We used a machine-learned model to estimate what the named method would give for every value below; these are not calculations or measurements. Some random noise has been added.

For a vacancy of Mg next to Cl on O's site in MgO (Fm-3m), the complex binding energy for neutral defects (isolated defects minus complex) expected from ML-predicted HSE06 is about 6.0 eV.
The predicted interface segregation energy (lowest-energy interface site minus semiconductor bulk site) for Pd on SiGe(110) with one Au atom in an interstitial position at the interface (remark: an idealized interface), using ML-predicted r2SCAN, is -3.2 eV.
[ML-predicted HSE06] The E_b (positive if bound) for neutral defects for Hf on Si's site next to interstitial S in zinc-blende SiGe (F-43m, an ordered alloy) is 1.9 eV.
For an interstitial Ni atom sitting between the W film and the Si(100) surface (remark: an idealized interface), the ML-predicted r2SCAN dopant segregation energy (positive if the dopant prefers the semiconductor interior to every interface site) is -1.62 eV.
Turning to a film of Pt(001) on IrO2(110) with 10.0 atoms of S per square nanometre at the interface (remark: not checked against measurements), the ML-predicted r2SCAN separation energy per unit area (after relaxation, impurity kept on the side that minimizes the energy) amounts to about 0.9 J m⁻².
Note that the ML-predicted HSE06 binding energy (positive if they attract) (between neutral defects) for the Cl<sub>C</sub>–H<sub>C</sub> center in 4H-SiC is 3.9 eV.
For reference, the ML-predicted HSE06 interstitial binding energy (relative to the existing neutral cluster and a distant neutral interstitial, positive if bound) for an interstitial Nb atom held at the vacancy-dopant cluster Al3V in elemental silicon is about 2.12 eV.
Going by ML-predicted r2SCAN, the relaxed adhesion energy (work per area to split the interface, minimized over which surface keeps the impurity) for the Tl(0001)/O-terminated PtCoO2(0001) interface with an amount of Cl equivalent to 0.56 ML (remark: not checked against measurements) should be 1.4 J m⁻².
